Rough figures, taken from calculations and perturbed at random.

If you need the 3D migration barrier for migration of the Sn interstitial in germanium (Ge) (q=0) (remark: The lowest form's or the saddle's largest moves, in the smaller cell and then in HSE06, add up to over 0.8 Å, so HSE06's value is less sure), approximate r2SCAN gives about 0.83 eV.
If you need the vacancy formation energy E$_f$ for Ta-vacancy-assisted migration of Ta-site Zn in tantalum (Ta) (No. 229, bcc), approximate r2SCAN gives 3.1 eV.
In this work, the pair binding energy (positive = bound) for neutral defects for a Na$_{Zn}$-S$_{O}$ pair in zinc oxide (ZnO) (remark: a level of Na_Zn may be missing) at the approximate HSE06 level is 0.0 eV.
For N_As at the AlAs/GaAs(001) interface (1.56×10¹⁴ per cm²), approximate r2SCAN gives the dopant energy at the interface relative to that in bulk GaAs as about -1.20 eV.
Turning to interstitial Na at the Si$_{0.5}$Ge$_{0.5}$/Si(110) interface (0.6×10¹⁴ per cm²) (remark: the alloy is an ordered stand-in), the approximate r2SCAN interfacial segregation energy (Si bulk reference) amounts to -0.31 eV.
The CBO (Mo$_{0.25}$W$_{0.75}$Te$_2$ − MoSTe) obtained with approximate r2SCAN+rVV10 with HSE06 band edges for a Mo$_{0.25}$W$_{0.75}$Te$_2$/MoSTe heterobilayer is -0.55 eV.
The approximate r2SCAN+rVV10 with HSE06 band edges CBO (NiFe$_2$O$_4$ − SiC) for NiFe$_2$O$_4$ (101) (Imma) [spinel (111)] grown on 4H SiC (10-10) is about -1.03 eV.
Approximate r2SCAN+rVV10 with HSE06 band edges predicts the VBO (AlP − MgAl$_2$O$_4$) for AlP (110) (F-43m) grown on MgAl$_2$O$_4$ (110) (Fd-3m) to be 2.66 eV.
The approximate r2SCAN result for the 3D migration barrier of migration of the Pt interstitial in silicon (Si) (q=0) is 0.45 eV.
Property: 3D migration barrier; system: migration of the Ge interstitial in zinc selenide (ZnSe) (q=0); approximate r2SCAN value: about 0.56 eV.
The value we adopt for the approximate HSE06 pair binding energy (positive = bound) for neutral defects of a Hf$_{In}$-V$_{O}$ pair in IGZO (InGaZnO$_4$) (No. 10, an ordered alloy) is about 0.00 eV.
For a Cl$_{C}$-Sc$_{Si}$ pair in 4H-silicon carbide, the (+1/+2) defect level above the top of the valence band at the approximate HSE06 level of theory is 2.28 eV.
For the dopant energy at the interface relative to that in bulk GaAs for H_i at the AlAs/GaAs(001) heterointerface (1.56×10¹⁴ per cm²) (remark: a nearly equal site gives another shift), the approximate r2SCAN value is about -0.04 eV.
As for a Lu$_{Hf}$-V$_{O}$ pair in monoclinic hafnium oxide, the minimum energy found with respect to the nearest pair for charge +1 and defect–defect distance 3.73 Å with approximate r2SCAN comes out at 0.39 eV.
In this work, the solute partitioning energy from silicon into Si$_{0.75}$Ge$_{0.25}$ for Si$_{0.75}$Ge$_{0.25}$ on (001) Si with In substitution for either Ge or Si at the interface (1.69×10¹⁴ per cm²) (remark: the alloy is an ordered stand-in) at the approximate r2SCAN level is -0.3 eV.
The approximate HSE06 prediction for the pair binding energy (positive = bound) for neutral defects of F on O's site next to Hf on Al's site in alpha-Al2O3 (R-3c) is about 2.2 eV.
Evaluating the pair binding energy (positive = bound) for Cl$_{O}^{•••}$ + Si$_{Zr}^{•}$ + h⁺ -> (Cl$_{O}$-Si$_{Zr}$)$^{•••••}$ for Cl on O's site next to Si on Zr's site in monoclinic ZrO2 (P21/c) (remark: Cl_O–Si_Zr(+5) can rearrange into a lower defect; Cl_O–Si_Zr(+5) may not be converged; the host may rearrange around Cl_O–Si_Zr(+5); the host may rearrange around Cl_O(+3)) with approximate HSE06 gives about 1.0 eV.
Approximate HSE06 | a N$_{O}$-Sc$_{Hf}$ pair in ferroelectric orthorhombic hafnium oxide | pair binding energy (positive = bound) for neutral defects | 1.14 eV
